Estimates, from a fitted model

The material of interest, KNaB$_4$O$_7$, has an ML-estimated average atomic volume of 11.5 Å^3.
The material of interest, Sr$_3$KTa$_2$O$_9$, has an ML-estimated average atomic volume of 15.1 Å^3.
The material of interest, As0.94P0.06, has an ML-estimated average atomic volume of 22 Å^3.
The material of interest, InNb4S8, has an ML-estimated average atomic volume of 20 Å^3.
The material of interest, BaZnC$_2$O$_6$, has an ML-estimated average atomic volume of 12.1 Å^3.
The material of interest, ScPd$_{0.8}$Rh$_{2.2}$B, has an ML-estimated average atomic volume of 13.3 Å^3.
The material of interest, TbH$_6$Ge$_6$, has an ML-estimated average atomic volume of 16.5 Å^3.
The material of interest, FeAsH7C2NO5 (P21/c), has an ML-estimated average atomic volume of 10.1 Å^3.